Estimated by a model fitted to DFT

With surrogate r2SCAN+rVV10, we obtain for tetragonal CaO2(001) covered by hexagonal CuS(0001) (remark: this method failed a lab check: work of separation) a work of separation (WoS) of 0.72 J m⁻².